Formula & Space group & Theory & Result \\
\hline
Sc5Ta3N8 & R-3m & ML-DFT (r2SCAN) & average linear thermal expansion coefficient at 300 K 7.3 ppm/°C \\
Ba2AuBi2 & C2/m & ML-DFT (r2SCAN) & average linear thermal expansion coefficient at 300 K 17.9 ppm/°C \\
N4 Sc1 Y2 Zr1 & P2/m, no. 10 & ML-DFT (r2SCAN) & average linear thermal expansion coefficient at 300 K 7.5 ppm/°C \\
Na6ZnS4 & P63mc & ML-r²SCAN+rVV10 & average linear thermal expansion coefficient at 300 K 22.8 ppm/°C \\
Al7 O12 Sc1 & C2/c, no. 15 & ML-DFT (r2SCAN) & average linear thermal expansion coefficient at 300 K 4.4 ppm/°C \\
MgRh2Sn & Fm-3m & ML-r²SCAN, quasi-harmonic to first order & average linear CTE at 300 K (r2SCAN) 11.5 ppm/°C \\
Pt1 Zr2 & I4/mcm, no. 140 & ML-r²SCAN, quasi-harmonic to first order & average linear CTE at 300 K (r2SCAN) 9.0 ppm/°C \\
Pd3 Sb4 Sr2 Ti1 & P-4m2, no. 115 & ML-r²SCAN, quasi-harmonic to first order & average linear CTE at 300 K (r2SCAN) 14.1 ppm/°C \\
Nb1 Ru3 & P-6m2, no. 187 & ML-DFT (r2SCAN) & average linear thermal expansion coefficient at 300 K 7.3 ppm/°C \\
Ge2 Mn6 N1 & P4/mmm, no. 123 & ML-DFT (r2SCAN) & average linear thermal expansion coefficient at 300 K 14.1 ppm/°C \\
Al1 Cu4 Sc1 & F-43m, no. 216 & ML-r²SCAN, quasi-harmonic to first order & average linear CTE at 300 K (r2SCAN) 13.7 ppm/°C \\
Mg3 Se4 Zn1 & P-43m, no. 215 & ML-r²SCAN, quasi-harmonic to first order & average linear CTE at 300 K (r2SCAN) 6.3 ppm/°C \\
Mo2 O7 Zn1 & C2/c, no. 15 & ML-r²SCAN+U & average linear thermal expansion coefficient at 300 K 9.5 ppm/°C \\
B2 Co2 Sc1 & I4/mmm, no. 139 & ML-r²SCAN, quasi-harmonic to first order & average linear CTE at 300 K (r2SCAN) 7.6 ppm/°C \\
Al1 Cu4 & P213, no. 198 & ML-r²SCAN, quasi-harmonic to first order & average linear CTE at 300 K (r2SCAN) 15.5 ppm/°C \\
Ba1 Mg1 O6 Pt2 & P-1, no. 2 & ML-DFT (r2SCAN) & average linear thermal expansion coefficient at 300 K 6.8 ppm/°C \\
Sr2GaAlS5 & Cmcm & ML-r²SCAN+rVV10, quasi-harmonic to first order & average linear CTE at 300 K (r2SCAN) 14.9 ppm/°C \\
Al1 In2 N3 & Cmc21, no. 36 & ML-r²SCAN, quasi-harmonic to first order & average linear CTE at 300 K (r2SCAN) 3.9 ppm/°C \\
O1 Rb6 Se2 & Cmmm, no. 65 & ML-r²SCAN, quasi-harmonic to first order & average linear CTE at 300 K (r2SCAN) 30.3 ppm/°C \\
Ba1 Cu1 Dy1 Te3 & Cmcm, no. 63 & ML-r²SCAN+rVV10, quasi-harmonic to first order & average linear CTE at 300 K (r2SCAN) 15.3 ppm/°C \\
TiONH & C2/m & ML-r²SCAN+rVV10, quasi-harmonic to first order & average linear CTE at 300 K (r2SCAN) 9.3 ppm/°C \\
Ba1 Hg1 Se2 & Pca21, no. 29 & ML-r²SCAN+rVV10, quasi-harmonic to first order & average linear CTE at 300 K (r2SCAN) 16.3 ppm/°C \\
Ga1 Ge1 Ni2 Pd2 Si2 & Pm, no. 6 & ML-DFT (r2SCAN) & average linear thermal expansion coefficient at 300 K 11.7 ppm/°C \\
Ca2 Pd1 Pt7 Sb3 & R32, no. 155 & ML-DFT (r2SCAN) & average linear thermal expansion coefficient at 300 K 11.8 ppm/°C \\